# Neural-network predictions for known or invented materials (not first-principles results)

compound, symmetry, functional, imaginary part of the interband dielectric function at 0.75 eV
Zr2Mn3Ni8P6Pd22, Fmm2, ML-r2SCAN, 48
HfIr5As, "P4/mmm, #123", ML-r2SCAN, 45
Zr2MgAlN, "P4/mmm, #123", ML-r2SCAN, 16
Ba5Sc5As, "P-6m2, #187", ML-r2SCAN, 31
Y3Ir2Sn4, "C2/m, #12", ML-r2SCAN, 33
Ca3IrNi, "Fmmm, #69", ML-r2SCAN, 25
Al5Ga10Si3, C2/m, ML-r2SCAN, 140
BaCu8Sb4, Immm, ML-r2SCAN, 28
Pt2GaBi2, "P2_1/m, #11", ML-r2SCAN, 56
Mg2Ta2GaSn3, Cm, ML-r2SCAN, 25
Zn14HfGe, "P4/mmm, #123", ML-r2SCAN, 98
VCo2Cu14Pt8, "I4/mmm, #139", ML-r2SCAN, 73